ML estimates (not first-principles results)

formula  space group  case  method  heat of solution from its element [eV]
face-centered cubic platinum  -  dilute Zn solute  ML-r²SCAN  -1.56
Al (aluminium)  Im-3m  dilute Ti solute  ML-r²SCAN  -1.10
Re (rhenium)  P63/mmc  dilute Zn solute  ML-r²SCAN  0.69
Mo (molybdenum)  Im-3m  dilute Na solute  ML-r²SCAN  2.96